Estimates for ideal, clean interfaces

compound, method, remark, work of separation [J m-2]
SiC2N4(110)/CaF2(110), ML-estimated r2SCAN+rVV10, -, 0.4
CuInO2(01-12)/BaZnOS(110), ML-estimated r2SCAN+rVV10, -, 1.5
Co(0001) on MoSi2(101) (molybdenum disilicide structure), ML-estimated r2SCAN+rVV10, "this method has passed no lab check, and failed one on pairs that react", 4.2
Sr2B2O5(001)/ZnO(10-10), ML-estimated r2SCAN+rVV10, -, 1.5
P4/mmm CoPt(100) on P6/mmm NbAu2(11-20), ML-estimated r2SCAN+rVV10, -, 4.3
I213 Hg3S2Cl2(100) on R-3m RbPrSe2(10-14), ML-estimated r2SCAN+rVV10, -, 0.8
Mo3Ga(110)/HfS3(001), ML-estimated r2SCAN+rVV10, this method failed a lab check: work of separation, 2.8
YSi(010)/Cu2GeTe3(010), ML-estimated r2SCAN+rVV10, -, 1.3
Ta2C(0001)/BaAl2O4(0001), ML-estimated r2SCAN+rVV10, this method failed a lab check: work of separation, 2.7
Sr3P2O8(01-12)/cubic C(100), ML-estimated r2SCAN+rVV10, -, 0.9
LaBi(100)/Ca3BiN(110), ML-estimated r2SCAN+rVV10, this method failed a lab check: work of separation, 0.6
SrTl(100)/MgPd(110), ML-estimated r2SCAN+rVV10, -, 1.7
Cmcm HfGe2(010) on R-3m CaGa2As2(10-14), ML-estimated r2SCAN+rVV10, this method failed a lab check: work of separation, 1.3
Mg3BN3(10-10)/CuAlSe2(101), ML-estimated r2SCAN+rVV10, -, 1.1
bcc W(111)/CuAl2(101), ML-estimated r2SCAN+rVV10, -, 4.3
Ir(111)/Li2O(110) interface, ML-estimated r2SCAN+rVV10, this method failed a lab check: a work of adhesion's change between two substrates, 1.5
HfS2(0001)/LaSeF(0001), ML-estimated r2SCAN+rVV10, -, 0.2
ZnSiAs2(110)/Ga2AsP(100) [zincblende (110)], ML-estimated r2SCAN+rVV10, -, 1.9
FePd(001)/TaIr3(110), ML-estimated r2SCAN+rVV10, -, 5.8
NbSe2(0001)/SrNiF6(11-20), ML-estimated r2SCAN+rVV10, this method failed a lab check: work of separation, 0.3
YbPd(111)/Mo2N(001), ML-estimated r2SCAN+rVV10, -, 2.9
HoTe(100)/hexagonal C(0001), ML-estimated r2SCAN+rVV10, -, 0.4
P42/mnm RuO2(100) on R-3m NaInS2(10-14), ML-estimated r2SCAN+rVV10, this method failed a lab check: work of separation, 0.5
NiSi(001)/Ca3BiN(100), ML-estimated r2SCAN+rVV10, this method failed a lab check: work of separation, 2.3
Hf(0001)/BaMg2As2(0001), ML-estimated r2SCAN+rVV10, this method failed a lab check: work of separation, 1.5
VB2(10-12)/Ir4Si5(001), ML-estimated r2SCAN+rVV10, -, 4
ZnPtF6(01-12)/AlPO4(10-10), ML-estimated r2SCAN+rVV10, -, 1.1
Hf3Ge(100)/CaO(100), ML-estimated r2SCAN+rVV10, this method failed a lab check: work of separation, 1.2
V2GaC(0001)/Zr3Al3C5(0001), ML-estimated r2SCAN+rVV10, -, 3.5
Gd2BiO2(001)/PdCoO2(0001), ML-estimated r2SCAN+rVV10, -, 5.5
NdGa2(0001)/Ni3Sn4(001), ML-estimated r2SCAN+rVV10, -, 2.4
MnAl(001)/IrAs3(100), ML-estimated r2SCAN+rVV10, this method failed a lab check: work of separation, 2.9